{"compound": "Sc₃InN(100) (Pm-3m) on top of SrMg(100) (Pm-3m)", "method": "ML-r2SCAN+rVV10", "remark": "this method failed a lab check", "ideal work of separation [J/m^2]": 1.71}
{"compound": "Ge–In₀.₁₈₇₅Ga₀.₈₁₂₅As heterointerface, strained to Si (001)", "method": "ML-HSE06+SOC", "remark": "this method failed a lab check", "conduction-band edge of the second layer above that of the first layer [eV]": -0.16}
{"compound": "monolayer MoTe2 on Pb(100)", "method": "ML-r2SCAN+rVV10", "Wad (unrelaxed) [J/m^2]": 0.38}
{"compound": "1T-TaSe₂/GeS monolayer contact", "method": "ML-r2SCAN+rVV10 with HSE06 band edges", "remark": "this method failed a lab check", "n-type Schottky barrier height [eV]": 1.81}
{"compound": "Cu₁₆AuPu₇Te₈S₁₆", "space_group": "Cm", "method": "ML-r2SCAN+rVV10", "estimated bandgap [eV]": 0.00}
{"compound": "Nb₂Co₂Ga", "space_group": "Immm", "method": "ML-DFT-r2SCAN", "ΔHf [eV/atom]": -0.18}
{"compound": "Sr₀.₅Pb₀.₅Hf₀.₅Sn₀.₅O₃–BaSn₀.₅Ge₀.₅O₃ heterointerface, strained to SrTiO₃ (001)", "method": "an ML model of a dielectric-dependent hybrid+SOC", "remark": "this method failed a lab check", "valence-band edge of the first layer above that of the second layer [eV]": 0.96}
{"compound": "Ti₅ZnBi₃", "space_group": "P6₃/mmc", "method": "ML-DFT-r2SCAN", "bare plasma frequency ωpl [eV]": 2.02}